Estimates only: a machine-learned model predicted what each named method would give, and no value below is a calculation or measurement. Some random noise has been added.

According to ML-HSE06, the binding energy (positive if they attract) (between neutral defects) for interstitial C adjacent to interstitial Ta (C(i)–Ta(i)) in cubic GaAs equals about 2.3 eV.
For a vanadium interstitial defect neighboring a Cu interstitial defect in MgO, ML-HSE06 gives the pairing energy (neutral defects, energy released on pairing) as 2.1 eV.
The table lists the ML-HSE06 neutral-pair binding energy for 1L-MoTe<sub>2</sub> containing S at a site normally held by Mo and an extra Ti atom on the monolayer as nearest neighbours as 3.0 eV.
In ML-HSE06, the binding energy (positive if they attract) (between neutral defects) associated with substitutional Mg on the Zn site complexed with substitutional Br on the S site (Mg_Zn–Br_S) in zinc-blende ZnS is 0.4 eV.
Estimated binding energy of the complex (neutral defects, positive = bound) for the Pdᵢ–Fe_Ga center in zinc blende gallium monophosphide (ML-HSE06): 1.27 eV.
We report the ML-HSE06 pair binding energy for neutral defects (energy cost of separating the pair) for La on Ti's site next to Ta on Ti's site in tetragonal SrTiO3 (I4/mcm) as 3.0 eV.
With the ML-HSE06 functional, the binding energy (neutral defects, energy released on pairing) for Mo on N's site next to interstitial B in Si2N2O (Cmc21) works out to about 6.2 eV.
[ML-HSE06] The association energy for neutral pair from neutral constituents (positive = bound) for a Cd_{Sn}-Ruᵢ pair in α-tin(II) oxide (P4/nmm) is 0.73 eV.
ML-HSE06 puts the E_bind (energy released on pairing) for neutral defects for S on the N site neighboring a native B interstitial in c-BN at -0.11 eV.
Note on the Zrᵢ-Znᵢ complex in 4H-SiC: binding energy (positive if they attract) (between neutral defects) with ML-HSE06 is about 1.5 eV.
Within ML-HSE06, the E$_{b}$ (neutral defects, positive means attraction) for the chromium-iron pair (Cr$_\text{Sr}$–Fe$_\text{i}$) in tetragonal strontium titanium oxide comes to about 3.3 eV.
For the complex binding energy (neutral defects, positive = bound) for the vacancy-Cl pair (V_Se–Cl_i) in 2H-tungsten(IV) selenide (P6_3/mmc), the ML-HSE06 value is 4.3 eV.
If ML-HSE06 is used for a Ca(In)-V(O) pair in bixbyite In2O3, the resulting pairing energy for neutral pair from neutral constituents (energy released on pairing) is 2.9 eV.
We consider a vacancy of Se next to As on Se's site in zinc-blende ZnSe (F-43m), for which the ML-HSE06 pairing energy for neutral pair from neutral constituents (energy cost of separating the pair) is 2.5 eV.
For the E_b (isolated defects minus complex) for neutral defects for the strontium-nitrogen pair (Sr_Y–N_i) in cubic Y2O3, the ML-HSE06 value is 1.2 eV.
The ML-HSE06 result for the binding energy (positive if they attract) (between neutral defects) of a pair made of Co replacing Zr and As replacing Si in zircon (O4SiZr) is about 5.17 eV.
Density functional theory with ML-HSE06 puts the pair stabilization energy (energy saved by combining two neutral defects into a neutral complex) for 1L-MoTe<sub>2</sub> containing a single vanadium adatom and an adsorbed N atom as nearest neighbours at 1.22 eV.
For reference, the ML-HSE06 binding energy (positive if they attract) (between neutral defects) for a Si dopant on a Ca site neighboring a C interstitial defect in fluorite calcium fluoride is 4.1 eV.
